{"compound": "amorphous Si86Cu14 oxynitride with 73% N", "method": "ML-r2SCAN+rVV10", "remark": "a learned potential made the glass", "mass density (ρ) [g/cm^3]": 3.2}
{"compound": "interface of In0.1875Al0.8125As0.3125Sb0.6875 with Al0.5Ga0.5As0.875P0.125 on a (001) GaAs substrate", "method": "ML-HSE06+SOC", "remark": "this method failed a lab check", "valence band offset of In0.1875Al0.8125As0.3125Sb0.6875 with respect to Al0.5Ga0.5As0.875P0.125 [eV]": 0.9}
{"compound": "OsO2/SiGe(100) contact", "method": "ML-r2SCAN with HSE06 band edges", "remark": "this method failed a lab check", "n-type SBH [eV]": 0.7}
{"compound": "Cu3Mo2O9", "space_group": "P-1", "method": "ML-r2SCAN+U and HSE06", "ε(0)": 8}
{"compound": "Ca2AgSb2", "space_group": "C2/m", "system": "(310) surface", "method": "ML-r2SCAN+rVV10", "electron work function [eV]": 3.9}
{"compound": "amorphous Si60Al25Ta15 oxynitride with 15% N", "method": "ML-HSE", "remark": "a learned potential made the glass", "predicted bandgap with tail states [eV]": 4.0}
{"compound": "BeZnTe2", "space_group": "Cc", "method": "ML-r²SCAN", "optical dielectric constant calculated with r2SCAN": 7.4}
{"compound": "copper in gold at 550 K", "method": "ML-r²SCAN", "free energy change per solute atom on segregation from the bulk to grain boundaries [eV]": -0.1}
{"compound": "C4H8GeNO4S2", "space_group": "P21/c", "method": "ML-r2SCAN+rVV10", "hole eff. mass [m0]": 8}
{"compound": "a-Ge23Te32Se45 (at.%)", "method": "ML-r2SCAN+rVV10", "remark": "a learned potential made the glass", "elastic modulus [GPa]": 16}
{"compound": "Pt(001)/C-terminated Ti3AlC(001) (antiperovskite structure) interface", "method": "ML-r2SCAN+rVV10", "remark": "this method failed a lab check", "ideal work of separation [J/m^2]": 5.1}
{"compound": "BaCu2Se2", "space_group": "Pnma", "system": "Na on Ba's site", "method": "ML-HSE", "remark": "further charges may be stable", "(0/-) level relative to the valence band maximum [eV]": 0.0}